Ti2V6Te (space group Pmma) by ML-r2SCAN -> plasma frequency ωp 2.05 eV
BCu3Nb4O12 (space group Im-3), neutral B monovacancy (V_{B}), B-rich conditions by ML-r2SCAN -> E_form 0.69 eV
Ag6InGa5 (space group C2/m) by ML-r2SCAN -> K0 79 GPa
amorphous silver-sulfur (16 at.% Ag and 84 at.% S) by ML-r2SCAN (remark: a learned potential made the glass) -> εs 11.1
PtAu2ZrO5 (space group Pnma) by ML-r2SCAN -> ε_inf 8.00
YCoAl5 (space group P4/mmm) by ML-r2SCAN -> modulus of rigidity 82 GPa
Cs3InSe3 (space group C2/m) by ML-r2SCAN -> ε_inf 3.83
YCu2Si2 (space group I4/mmm) by ML-PBEsol -> electrical resistivity at 300 K 9.0 μΩ-cm
Pb0.5Sr0.5SnO3/BaTi0.25Zr0.75O3 heterojunction on a (001) CaZr0.5Sn0.5O3 substrate by an ML model of a dielectric-dependent hybrid + SOC (remark: this method failed a lab check) -> valence band offset of Sr0.5Pb0.5SnO3 with respect to BaZr0.75Ti0.25O3 0.71 eV
NbPdAl (space group Imma) by ML-r2SCAN -> enthalpy of formation -0.58 eV atom⁻¹
LuMg2SbO6 (space group R3), (11-23) surface, from the bulk band edges by ML-HSE06 -> ionization potential 7.74 eV
SrMoSiO5 (space group C2/c) by ML-r2SCAN+U and HSE06 -> static k value 18.8